Machine-learning estimates:

Sr$_{2}$NiPd (space group R3m), (10$\bar{1}$1) surface
functional: ML-r2SCAN
surface energy σ: 0.57 J/m²

ZrSn$_{2}$Ge (space group P4$_{2}$/mmc), (001) surface
functional: ML-r2SCAN
surface energy σ: 0.66 J/m²

Pd in Mo at 600 K
functional: ML-r2SCAN
Gibbs energy of GB segregation: -1.17 eV

Bi$_{2}$TeSe$_{2}$ bilayer
functional: ML-r²SCAN+rVV10
remark: this method failed a lab check
work of adhesion (W$_{ad}$): 0.291 J/m²

Mg$_{2}$CdB$_{3}$S$_{6}$Br$_{3}$ (space group P1)
functional: ML-r2SCAN
electron effective mass m*: 0.85 m_0

W$_{2}$MoN$_{5}$ (space group Pc)
functional: ML-PBEsol
ρ(300 K): 45.0 μΩ-cm

LaPtAuAg$_{2}$ (space group P4/nmm)
functional: ML-r2SCAN
B$_{0}$: 100 GPa

amorphous Si90Ta7Y3 oxynitride with 9% N
functional: an ML model of a learned potential
density (d): 2.74 g cm⁻³